Estimates, from a fitted model

For each compound: ML-estimated E_g [electron-volts]; ML-estimated dielectric constant
MnSn₂Se₄ (R3̄m): 0.68, 33.3
Ga₀.₉Sb₀.₁Se: 1.93, 10.9
InBS3: 2.65, 11.8
Sr₂N₂O₅: 3.30, 7.1
Cs₁.₉₆Rb₀.₀₄TeBr₄Cl₂: 2.32, 8.2
Na₂In₂Sn₀.₄Si₀.₆S₆: 3.02, 8.6
Cs4Hg3TeI14: 1.86, 9.4
K₀.₉Rb₀.₁Be₂BO₃F₂: 8.49, 5.3